Rough figures, taken from calculations and perturbed at random

When mobile interstitial N [-1] in GaAs (zinc-blende) is calculated with approximate r2SCAN, the kinetic barrier to long-range diffusion (in all three dimensions) is 1.15 eV.

We ran approximate HSE06 on diffusing H interstitials with charge -1 in orthorhombic YF3 and found that its activation energy for migration (in all three dimensions) is 0.58 eV.

We ran approximate HSE06 on the +3 state of vacancy-mediated F_O (V_O partner) in rhombohedral LiTaO3 (remark: The guest and the vacancy have formal charges of one sign, so they may repel, and be kept together only by the definition) and found that its migration barrier (in all three dimensions) is 1.05 eV.

We ran approximate r2SCAN on Si on Ti moving with a neighbouring V_Ti [-4] in TiO2 (rutile) and found that its migration barrier (in all three dimensions) is 1.6 eV.

We ran approximate r2SCAN on O-site Cl with an adjacent O vacancy [+3] in MgO [Fm-3m] (rock-salt) and found that its hopping barrier for long-range diffusion (in all three dimensions) is 1.76 eV.

When S(P) diffusing via V(P) [0] in InP (zinc-blende) is calculated with approximate r2SCAN, the energy barrier for diffusion (excluding formation) (in all three dimensions) is 2.28 eV.

We ran approximate r2SCAN on Nb(Al) diffusing via V(Al) in Al (fcc) and found that its hopping barrier for long-range diffusion (in all three dimensions) is 1.88 eV.

We ran approximate HSE06 on vacancy-mediated Ti diffusion in La2O3 [P-3m1] (hexagonal, on La's site, paired with a vacancy of La, charge -2) and found that its long-range migration barrier (within the (0 0 1) plane) is 2.1 eV.

We ran approximate r2SCAN on O(i) [-2] in zinc-blende CdTe (remark: The lowest form's or the saddle's largest moves, in the smaller cell and then in HSE06, add up to over 0.8 Å, so HSE06's value is less sure) and found that its activation energy for migration (in all three dimensions) is 1.7 eV.

We ran approximate r2SCAN on Ti_Ga bound to a nearest-neighbour Ga vacancy in the -2 charge state in GaP (zinc-blende) and found that its migration barrier (in all three dimensions) is 2.31 eV.

When substitutional La on the Sn sublattice diffusing with a Sn vacancy carrying total charge -5 in SnO2 (rutile) is calculated with approximate r2SCAN (remark: The guest and the vacancy have formal charges of one sign, so they may repel, and be kept together only by the definition), the migration enthalpy (along [0 0 1]) is 3.45 eV.

When In on Ga moving with a neighbouring V_Ga carrying total charge -3 in GaN [P63mc] (wurtzite) is calculated with approximate r2SCAN, the migration barrier (within the (0 0 1) plane) is 2.23 eV.

When In migration by the vacancy mechanism in ZnO [P63mc] (wurtzite, on Zn's site, paired with a vacancy of Zn, charge -1) is calculated with approximate r2SCAN, the migration barrier (within the (0 0 1) plane) is 1.31 eV.

When H migration by the interstitial mechanism in ZnSe [F-43m] (zinc-blende, charge -1) is calculated with approximate r2SCAN, the migration energy (in all three dimensions) is 1.45 eV.

We ran approximate r2SCAN on F migration by the interstitial mechanism in Mo [Im-3m] (bcc) and found that its diffusion barrier (in all three dimensions) is 0.76 eV.

We ran approximate r2SCAN on Al_i with charge +3 in 3C-SiC and found that its energy barrier for diffusion (excluding formation) (in all three dimensions) is 2.87 eV.